Estimated by a model fitted to DFT

formula & functional & remark & work of separation [J/m²] \\
\hline
BeSiN$_2$(010)/Mg$_2$SiO$_4$(010) & ML-estimated r2SCAN+rVV10 & - & 1.99 \\
MgPd(111)/LiH(100) & ML-estimated r2SCAN+rVV10 & this method failed a lab check: work of separation & 1.17 \\
I41/amd YSi2(101) on P63/mcm Sc5Ge3(10-10) & ML-estimated r2SCAN+rVV10 & - & 2.48 \\
Fm-3m Cu(111) on R-3m KTbS2(10-11) & ML-estimated r2SCAN+rVV10 & this method failed a lab check: work of separation & 0.92 \\
PtTe(0001)/NbPd$_3$(101) & ML-estimated r2SCAN+rVV10 & - & 2.52 \\
TiAl(001)/NiB(111) & ML-estimated r2SCAN+rVV10 & - & 4.88 \\
R-3c Al2O3(0001) on Fm-3m AgBr(110) & ML-estimated r2SCAN+rVV10 & - & 1 \\
Ba$_2$TiO$_4$(10$\bar{1}$)/TaRuSb(110) & ML-estimated r2SCAN+rVV10 & - & 1.72 \\
CaSnF$_6$(01$\bar{1}$2)/ZnAl$_2$O$_4$(111) & ML-estimated r2SCAN+rVV10 & - & 2.11 \\
Au(111)/ZrSi$_2$(021) & ML-estimated r2SCAN+rVV10 & - & 2.44 \\
NaN$_3$(01$\bar{1}$2)/Ba$_3$GeO(010) & ML-estimated r2SCAN+rVV10 & - & 0.51 \\
Cmc21 Si2N2O(010) on P41212 SiO2(101) & ML-estimated r2SCAN+rVV10 & - & 2.81 \\
film of Pt(111) on HfGeO$_4$(001) (scheelite type) & ML-estimated r2SCAN+rVV10 & this method failed a lab check: a work of adhesion's change between two substrates & 1.06 \\
Pt$_2$Ge$_3$(201)/Pt$_2$Te$_3$(0001) & ML-estimated r2SCAN+rVV10 & - & 0.79 \\
film of Ir(111) on MoSi$_2$(101) (molybdenum disilicide type) & ML-estimated r2SCAN+rVV10 & this method has passed no lab check, and failed one on pairs that react & 4.46 \\
Im-3m Nb(110) on Pm-3m FeNi3(100) & ML-estimated r2SCAN+rVV10 & - & 5.14 \\
Pmmn Cu3Al(021) on Fm-3m CsF(100) & ML-estimated r2SCAN+rVV10 & this method failed a lab check: work of separation & 0.71 \\
film of Ru(0001) on Al$_2$O$_3$(01$\bar{1}$2) (corundum structure) & ML-estimated r2SCAN+rVV10 & this method failed a lab check: a work of adhesion's change between two substrates & 1.68 \\
NaCl(100)/VFeSb(110) & ML-estimated r2SCAN+rVV10 & - & 0.42 \\
film of Co(0001) on CaTiO$_3$(001) (orthorhombic perovskite type) & ML-estimated r2SCAN+rVV10 & this method failed a lab check: a work of adhesion's change between two substrates & 1.22 \\
F-43m AgI(110) on Pa-3 ZnSe2(110) & ML-estimated r2SCAN+rVV10 & - & 0.6 \\
Mo$_3$Si(100)/TaS$_3$(10$\bar{1}$) & ML-estimated r2SCAN+rVV10 & - & 2.31 \\
KCuO$_2$(110)/YCuS$_2$(100) & ML-estimated r2SCAN+rVV10 & - & 0.94 \\
Os(0001)/YGe$_3$(010) & ML-estimated r2SCAN+rVV10 & - & 4.11 \\
FeCo(110)/NbRuSb(100) & ML-estimated r2SCAN+rVV10 & this method failed a lab check: work of separation & 3.07 \\
VRh$_3$(110)/α-W(100) & ML-estimated r2SCAN+rVV10 & - & 5.83 \\
trigonal SiO$_2$(10$\bar{1}$1)/BaNiF$_6$(10$\bar{1}$0) & ML-estimated r2SCAN+rVV10 & - & 1.18 \\
P63/mmc Pr(0001) on R-3m Ba3P2O8(0001) & ML-estimated r2SCAN+rVV10 & this method failed a lab check: work of separation & 0.54 \\
Nb$_6$C$_5$(11$\bar{1}$)/CuTe(001) & ML-estimated r2SCAN+rVV10 & - & 1.58 \\
TiSi(001)/SrCaSi(100) & ML-estimated r2SCAN+rVV10 & this method failed a lab check: work of separation & 1.09 \\
film of Co(0001) on Mg-terminated MgB$_2$(0001) (aluminium diboride type) & ML-estimated r2SCAN+rVV10 & this method has passed no lab check, and failed one on pairs that react & 3.17 \\
film of NiAl(110) on Mo$_2$N(001) (anti-anatase type) & ML-estimated r2SCAN+rVV10 & this method has passed no lab check, and failed one on pairs that react & 3 \\